Surrogate-model predictions

According to estimated r2SCAN+rVV10, the Hf(10-11) (P6₃/mmc)/SrSnO₃(001) (Pnma) interface (remark: this method failed a lab check: work of separation) has a work of separation of 4.49 J/m².

At the estimated r2SCAN+rVV10 level, the Cu(110) (Fm-3m)/Li₂S(111) (Fm-3m) interface (remark: this method failed a lab check: work of separation) shows a work of separation of 1.15 J/m².

At the estimated r2SCAN+rVV10 level, the Ge(110) (Fd-3m)/CuGaSe₂(101) (I-42d) interface shows a work of separation of 1.11 J/m².

According to estimated r2SCAN+rVV10, the ZnSe(110) (F-43m)/Ba₃MgNb₂O₉(0001) (P-3m1) interface has a work of separation of 0.52 J/m².

According to estimated r2SCAN+rVV10, P63/mmc Ru(0001) on Pnma SrGd2O4(001) (remark: this method failed a lab check: work of separation) has a work of separation of 1.62 J/m².

According to estimated r2SCAN+rVV10, Pm-3m PrCd(110) on Fd-3m ZrMo2(110) has a work of separation of 3.09 J/m².

At the estimated r2SCAN+rVV10 level, the LaMg(110) (Pm-3m)/Pt₂Si(101) (I4/mmm) interface shows a work of separation of 3.06 J/m².

At the estimated r2SCAN+rVV10 level, the WSi₂(101) (I4/mmm)/CoSi(111) (P2₁3) interface shows a work of separation of 3.9 J/m².

At the estimated r2SCAN+rVV10 level, the Tm(0001) (P6₃/mmc)/MgH₂(110) (P4₂/mnm) interface (remark: this method failed a lab check: work of separation) shows a work of separation of 1.7 J/m².

At the estimated r2SCAN+rVV10 level, I4/mmm Cs2HgO2(001) on Fm-3m NaI(100) shows a work of separation of 0.22 J/m².

According to estimated r2SCAN+rVV10, Fd-3m LiZn(100) on P4/mcc NbTe4(100) has a work of separation of 1.25 J/m².

At the estimated r2SCAN+rVV10 level, Fm-3m Ca(111) on I41/a CaMoO4(101) (remark: this method failed a lab check: work of separation) shows a work of separation of 1.4 J/m².

According to estimated r2SCAN+rVV10, the Co₂Si(001) (Pnma)/Cr₂O₃(01-12) (R-3c) interface (remark: this method failed a lab check: work of separation) has a work of separation of 1.99 J/m².

According to estimated r2SCAN+rVV10, the Nb(100) (Im-3m)/ZnTe(110) (F-43m) interface (remark: this method failed a lab check: work of separation) has a work of separation of 2.09 J/m².

According to estimated r2SCAN+rVV10, the Hf₃AlN(001) (Cmcm)/SiGe(110) (F-43m) interface (remark: this method failed a lab check: work of separation) has a work of separation of 2.74 J/m².

At the estimated r2SCAN+rVV10 level, the ScNi₂(110) (Fd-3m)/Y₃Ge₄(001) (Cmcm) interface shows a work of separation of 3.1 J/m².